crystal	method	specific interface energy γ$_{i}$ [J m⁻²]
diamond (110)–Zn interface	ML-r2SCAN meta-GGA	3.83
Ni4B3 on GaSb(001)	ML-r2SCAN meta-GGA	1.04
Si (001)–Ni$_{2}$Ga$_{3}$ interface, with interfacial In	ML-r2SCAN meta-GGA	1.04
AlGaN$_{2}$ (0001)–TiIr$_{3}$ interface	ML-r2SCAN meta-GGA	1.56